Machine-learning estimates for known or invented materials (not first-principles results).

[ML-r2SCAN] Ca₃RhTi₂O₉ [P4/mmm, #123]: predicted bandgap = 0.0 eV
[ML-r2SCAN] YCo₂Al [Fm-3m, #225], (111) facet: adsorption energy E_ads of O at the r2SCAN level = -2.2 eV
[ML-r2SCAN] Y₂Zn₂InGe₅ [Cmcm, #63]: electrical resistivity at 300 K = 45 micro-ohm cm
[ML-r2SCAN] SrZn₂Bi₂ [I4/mmm, #139], neutral Zn vacancy defect, Zn-rich regime: energy of formation = -0.1 eV
[ML-r2SCAN] amorphous titanium tantalum silicon oxide (Ta/(Ti+Ta+Si) = 0.42, Si/(Ti+Ta+Si) = 0.07) (remark: a learned potential made the glass): predicted bandgap with tail states = 3.1 eV
[ML-r2SCAN] Ca₅Rb₂Ir₂O₁₂ [P1, #1]: modulus of rigidity (G) = 41 GPa
[ML-PBEsol + spin-orbit coupling] TaFe3 [P43212]: electrical resistivity at 300 K = 59 micro-ohm cm
[ML-HSE06] La₃AsTe₂ [C2/m, #12]: predicted bandgap = 0.0 eV
[ML-r²SCAN+rVV10 with HSE06 band edges] LiGa(100) (Fd-3m) contact on sodium bifluoride (01-12) (R-3m) (remark: this method failed a lab check): Schottky barrier Φn = 2.0 eV
[ML-r2SCAN] Ca₂Ta₃VO₁₂ [P-1, #2], (Ca_Ta + Ta_Ca) defect complex, charge: 0: defect formation energy E_form of a closely spaced antisite pair = 2.9 eV
[ML-r²SCAN+rVV10] single-layer zirconium disulfide contacted by indium(001): unrelaxed W_sep = 0.5 J/m²
[ML-r²SCAN+rVV10] La₂PtAl₃ [Fmmm, #69]: K0 = 73 GPa
[ML-r2SCAN] GdAsTe [Pnma], (101) surface: ionization potential (IP) = 4.4 eV
[ML-r2SCAN] a-SiO₂/a-HfO₂ (oxide layer: 75% Sr + 25% Ho) (remark: a learned potential made the glass; this method failed a lab check; the HfO2 is largely crystalline): Vt shift = -0.99 V
[ML-r2SCAN] Al [P6₃/mmc, #194], dilute Si dopant: ΔH_sol (elemental solute reference) = 0.7 eV
[ML-r2SCAN] Y₄GaS₃ [R-3m, #166]: direction-averaged coefficient of linear thermal expansion (CLTE) at 300 K = 12 ×10⁻⁶ K⁻¹